SrZn2As2Rh (Pm) by ML-r2SCAN+rVV10 => ħω_p 3.51 eV